Estimated by a model fitted to DFT

With ML-HSE06, we obtain for the 1NN complex of the Ba-on-Hf substitution with Nb substituting for Hf in HfO2 (Pca21) an energy gain upon Ba_Hf(+1) + Nb_Hf(+1) → Ba_Hf–Nb_Hf(+2) of 0.28 eV. With ML-HSE06, we obtain for the Sb_Si-Sn_C pair in 4H-SiC (remark: shallow levels aren't counted) a thermodynamic charge transition level (+2/+1) from the valence band of 0.34 eV. With estimated HSE06, we obtain for a complex of Zn on the Zr site and Zn replacing a Zr atom in monoclinic ZrO2 (P21/c) an energy lowering upon pairing, Zn_Zr(0) + Zn_Zr(+1) → Zn_Zr–Zn_Zr(+1) of 1.16 eV.